{"compound": "crystalline Ru₃HfN₄ gate on a-HfO₂", "method": "ML-r2SCAN", "remark": "a learned potential made the glass", "work of adhesion Wad for rigid separation [J/m2]": 2.21}
{"compound": "MgTa on amorphous SiO2", "method": "ML-r2SCAN", "remark": "a learned potential made the glass", "work of adhesion Wad for rigid separation [J/m2]": 1.28}